Estimated by a model fitted to DFT

a film of matlockite-type PbBrF(001) on cubic GaAs(110) was studied in estimated r2SCAN+rVV10, where its ideal work of separation (W_sep) equals 0.19 J m⁻².
Within estimated r2SCAN+rVV10, the Au(001)/AlPO4(10−12) interface (remark: this method failed a lab check: a work of adhesion's change between two substrates) is found to have a separation work of 0.39 J m⁻².
Within estimated r2SCAN+rVV10, a film of hexagonal Ru7B3(0001) on trigonal SrZn2As2(0001) (remark: this method failed a lab check: work of separation) is found to have an ideal work of separation (W_sep) of 2.87 J m⁻².
Within estimated r2SCAN+rVV10, a film of rutile IrO2(110) on tetragonal CoPt(100) is found to have an ideal work of separation (W_sep) of 2.75 J m⁻².
Within estimated r2SCAN+rVV10, a film of hexagonal Zr3Al3C5(0001) on orthorhombic Pd3S(001) is found to have an ideal work of separation (W_sep) of 3.33 J m⁻².
a film of monoclinic BiO2(100) on wurtzite-derived Zn2PN3(100) was studied in estimated r2SCAN+rVV10, where its ideal work of separation (W_sep) equals 1.36 J m⁻².
the TiN(001)/LiF(110) interface was studied in estimated r2SCAN+rVV10 (remark: this method failed a lab check: a work of adhesion's change between two substrates), where its separation work equals 0.68 J m⁻².
a film of cubic MgS(100) on orthorhombic AgCuS(010) was studied in estimated r2SCAN+rVV10, where its ideal work of separation (W_sep) equals 0.4 J m⁻².